Formula, Symmetry, System, Method, Migration energy [eV]
trigonal Nb4 O15 Sr5, "P-3m1, trigonal", "strontium vacancy (V(Sr)) diffusion, ion charge: 2, path: the easiest", ML-HSE06 on a learned potential's paths, 0.68